# Machine-learning estimates for materials that may not exist

According to ML-r²SCAN, Y and In on each other's sites in YSc2In9 (P4/mmm) (charge: 0) has a swap energy ΔE_swap for two nearby atoms of 1.08 eV.
At the ML-r²SCAN level, a film of MoNi4 on 6H-SiC(0001) shows a γ_int of 1.22 J m⁻².
According to ML-r²SCAN+rVV10, Na(100) [Im-3m] on a BaI2(100) [Pnma] substrate (remark: this method failed a lab check) has a work of separation (WoS) of 0.24 J m⁻².
According to an ML model of the study of adsorption in HSE06+D4 (starting from r²SCAN's structures), the (30-31) surface of Sc3Bi6Te4Se8 (P63/m) has an adsorption energy E_ads of OH calculated using HSE06 with the D4 dispersion correction of -1.03 eV.
According to ML-r²SCAN+rVV10, KGaSe3 (P1, No. 1) has an estimated bandgap energy of 2.02 eV.
According to ML-r²SCAN, the (111) surface of HfAlC (P4/nmm) has a specific surface energy of 1.62 J m⁻².
At the ML-r²SCAN level, the ThCr5C2As4(001) surface (P2_1/m, No. 11) shows a specific surface energy of 1.23 J m⁻².
According to ML-r²SCAN, Ba2Si7O16 (R-3, No. 148) has a static k value of 9.2.